Output of a DFT surrogate for possibly hypothetical materials (not simulated directly).

| Formula | Theory | Remark | Estimated Tauc gap [eV] |
|---|---|---|---|
| As–Sb–Te glass (6 at.% As, 26 at.% Sb and 68 at.% Te) | ML-r²SCAN with HSE06's shift | a learned potential made the glass; this method failed a lab check | 0.57 |